Formula	Symmetry	Case	Functional	Remark	Result
BaCs₄Cl₆	R3̄c	-	ML-hybrid DFT (HSE06)	-	predicted E_gap 6.34 eV
Fd-3m ZnGa2O4(110) on C2/c Y2SiO5(10-1)	-	-	ML-r2SCAN+rVV10 with HSE06 band edges	-	valence-band offset (ZnGa₂O₄ minus Y₂SiO₅) 0.01 eV
(1 0 0)-oriented Zn₂NiRh surface	P2₁	-	ML-r2SCAN+rVV10	-	work function 4.64 eV
TiFeO3	P21/m	Cl on O's site	ML-hybrid DFT (HSE06)	further charges may be stable	(+1/0) thermodynamic transition level above the valence band edge 1.71 eV
amorphous Ir₁₅Pt₁₇W₆₈	-	-	ML-DFT (r2SCAN)	a learned potential made the glass; the modulus is about 15% above a fully relaxed glass's	E-modulus 212 GPa
amorphous Zn₀.₇Sn₀.₂₃W₀.₀₇O₁.₃₇	-	-	ML-r2SCAN+rVV10	a learned potential made the glass	E-modulus 100 GPa
Mn2Pd4PtSn	R-3m	(01-18) surface	ML-DFT (r2SCAN)	-	surface formation energy 1.37 J m⁻²
Rh(111) bonded to SnO(001)	-	-	ML-r2SCAN+rVV10 with HSE06 band edges	-	barrier height ΦBn -0.06 eV
WSe₂ monolayer supported on VS₂	-	-	ML-r2SCAN+rVV10	-	work per unit area to rigidly separate the interface 0.35 J m⁻²
K4SnSiS6	P1	-	ML-r2SCAN+rVV10	-	effective mass of a hole (m*h) 5.8 m0
TiSi₂(111) (Fddd) on a rhombohedral Ba₂NF(0001) substrate	-	-	ML-r2SCAN+rVV10 with HSE06 band edges	this method failed a lab check	barrier height ΦBn 1.23 eV
amorphous Zr₀.₇₄Si₀.₂₃Sn₀.₀₃O₂	-	-	ML-r2SCAN+rVV10	a learned potential made the glass	gravimetric density 4.80 g/cm3
orthorhombic IrSi(010) on a tetragonal Ba₂TiSi₂O₈(100) substrate	-	-	ML-r2SCAN+rVV10 with HSE06 band edges	this method failed a lab check	barrier height ΦBn 1.36 eV
amorphous Se₃₃Te₄₃Zr₂₄	-	-	ML-r2SCAN with HSE06's shift	a learned potential made the glass; this method failed a lab check	predicted optical band gap (Tauc) 1.08 eV
Fm-3m Al(100) on R-3m GaGeTe(0001)	-	-	ML-r2SCAN+rVV10 with HSE06 band edges	this method failed a lab check	barrier height ΦBn 0.39 eV
PtAgSnSb	P3m1	-	ML-DFT (r2SCAN)	-	formation enthalpy -0.23 eV atom⁻¹
(1 0 0)-oriented PbNi₅Si surface	P4/mmm	-	ML-DFT (r2SCAN)	-	ΔE_H* (r2SCAN) -0.78 eV
AlHg₂AgS₄	I4̄2m	-	ML-DD-RSH-CAM with spin-orbit coupling	-	predicted E_gap 1.96 eV
tetragonal BaSrTi₂O₆(100) [perovskite (110)]/cubic ZnS(110) interface	-	-	ML-r2SCAN+rVV10	this method failed a lab check	work of interfacial separation 1.07 J m⁻²
MoZr₃N₆	Pmn2₁	-	ML-DFT (r2SCAN)	-	bulk modulus B 201 GPa
ZnMo gate on a-HfO₂	-	-	ML-DFT (r2SCAN)	a learned potential made the glass	unrelaxed Wad 1.20 J m⁻²
Al₆PtTb₂Si₄	R3̄m	-	ML-DFT (r2SCAN)	4f levels left out	predicted E_gap 0.00 eV
NbCu₂CsTe₄	Ama2	-	ML-r2SCAN+rVV10	-	κL (avg., isotopically pure, 300 K, r2SCAN-BTE) 0.69 W m-1 K-1
amorphous Y58As36Al6 oxynitride with 37% N	-	-	ML-hybrid DFT (HSE06)	a learned potential made the glass	predicted energy gap including band tails 3.64 eV